Estimated by a model fitted to DFT

| formula | symmetry | system | method | remark | result |
|---|---|---|---|---|---|
| α-quartz SiO2 | - | (N(O) + Cu(i)) complex | estimated DFT-HSE06 | shallow levels aren't counted | trap level Et − Ev (+/0) 3.06 eV |
| hafnium zirconium oxide HfZrO4 | Pc | (Ag(Zr) + Ga(Hf)) complex, modeled as an ordered alloy | estimated DFT-HSE06 | shallow levels aren't counted | trap level Et − Ev (−/2−) 1.21 eV |
| monoclinic HfO2 | - | (Al(Hf) + Sr(Hf)) complex | ML-DFT-HSE06 | - | binding energy of the complex (positive if bound) for Fermi energy at the conduction band edge 0.22 eV |
| cubic diamond (C) | - | (P(C) + Fe(i)) complex | ML-predicted DFT-HSE06 | shallow levels aren't counted | trap level Et − Ev (+/0) 3.35 eV |
| α-Ge | - | (S(Ge) + Li(i)) complex | surrogate DFT-HSE06 | - | binding energy of the complex (positive if bound) for S(Ge)⁰ + Li(i)⁺ + 2 e⁻ → (S(Ge)-Li(i))⁻ 0.65 eV |
| monoclinic ZrO2 | P21/c | La on Zr's site next to a vacancy of Zr | ML-estimated DFT-HSE06 | shallow levels aren't counted | acceptor ionization energy (0/−) 1.17 eV |
| alpha-Al2O3 | R-3c | Cu on Al's site next to N on O's site | surrogate DFT-HSE06 | shallow levels aren't counted | acceptor ionization energy (0/−) 2.03 eV |
| cubic BAs | F-43m | (N(As) + Sr(B)) complex | ML-predicted DFT-HSE06 | shallow levels aren't counted | trap level Et − Ev (+/0) 0.41 eV |
| 4H-SiC | - | (Be(C) + F(C)) complex | estimated DFT-HSE06 | shallow levels aren't counted | acceptor ionization energy (0/−) 1.84 eV |
| wurtzite ZnO | - | (Ni(i) + Zn(i)) complex | estimated DFT-HSE06 | - | binding energy of the complex (positive if bound) for Ni(i)²⁺ + Zn(i)²⁺ → (Ni(i)-Zn(i))⁴⁺ -1.63 eV |
| wurtzite GaN | - | (Hf(Ga) + F(i)) complex | surrogate DFT-HSE06 | - | binding energy of the complex (positive if bound) for neutral pair from neutral constituents 3.55 eV |
| c-In2O3 | - | (As(In) + Ti(In)) complex | ML-DFT-HSE06 | - | binding energy of the complex (positive if bound) for As(In)⁰ + Ti(In)⁺ → (As(In)-Ti(In))⁺ 0.24 eV |
| zinc blende ZnSe | - | Cr interstitial migration, singly positive | estimated DFT-r2SCAN | - | migration barrier 0.5 eV |
| diamond cubic Si | Fd-3m | interstitial Cu next to interstitial O | ML-DFT-HSE06 | - | binding energy of the complex (positive if bound) for neutral pair from neutral constituents 0.24 eV |
| hexagonal BN | - | vacancy-mediated Br diffusion on the N sublattice, singly positive | ML-predicted DFT-HSE06 | - | migration barrier 5.9 eV |
| rutile SnO2 | P4_2/mnm | (Cl(O) + Nb(Sn)) complex | ML-estimated DFT-HSE06 | - | binding energy of the complex (positive if bound) for Cl(O)⁺ + Nb(Sn)⁺ → (Cl(O)-Nb(Sn))²⁺ -0.37 eV |
| zinc blende GaAs | - | Fe interstitial migration, doubly positive | ML-predicted DFT-HSE06 | - | migration barrier 0.65 eV |
| rutile TiO2 | P4_2/mnm | (Be(Ti) + F(O)) complex | surrogate DFT-HSE06 | shallow levels aren't counted | trap level Et − Ev (2+/+) 0.32 eV |
| sphalerite (ZnS) | - | (Al(Zn) + Be(Zn)) complex | ML-predicted DFT-HSE06 | - | binding energy of the complex (positive if bound) for Al(Zn)⁺ + Be(Zn)⁰ → (Al(Zn)-Be(Zn))⁺ 0.06 eV |
| zircon-type HfSiO4 | - | (Ni(Hf) + Mn(i)) complex | ML-estimated DFT-HSE06 | shallow levels aren't counted | trap level Et − Ev (2−/3−) 6.34 eV |
| wurtzite AlN | P6_3mc | (Mn(Al) + V(N)) complex | ML-predicted DFT-HSE06 | shallow levels aren't counted | trap level Et − Ev (3+/2+) 0.49 eV |
| zinc blende ZnTe | - | Ge interstitial migration, doubly positive | ML-estimated DFT-r2SCAN | - | migration barrier 0.89 eV |
| zinc blende CdTe | - | Cr interstitial migration, singly positive | ML-predicted DFT-r2SCAN | - | migration barrier 0.57 eV |